Machine-learning estimates, not calculations

Formula & Functional & Work of separation [J/m²] \\
\hline
tetragonal TiAlN$_2$(001) [rock salt (100)]/orthorhombic CaTi$_2$O$_4$(001) & ML-predicted r²SCAN+rVV10 & 2.37 \\